{"formula": "copper nickel titanium oxide (Cu3NiTi4O12)", "sg": "#5", "case": "at 300 K", "xc": "ML-DFT (r2SCAN)", "thermal diffusivity α (lattice only) [mm²/s]": 1.41}
{"formula": "rubidium gold antimonide (Rb2AuSb2)", "sg": "#63", "case": "at 300 K", "xc": "ML-r²SCAN+rVV10", "thermal diffusivity α (lattice only) [mm²/s]": 0.362}
{"formula": "barium tin oxide (Ba2SnO3)", "sg": "#62", "case": "at 300 K", "xc": "ML-r²SCAN+U", "thermal diffusivity α (lattice only) [mm²/s]": 1.05}
{"formula": "potassium scandium selenide (KScSe2)", "sg": "#166", "case": "at 300 K", "xc": "ML-DFT (r2SCAN)", "thermal diffusivity α (lattice only) [mm²/s]": 2.94}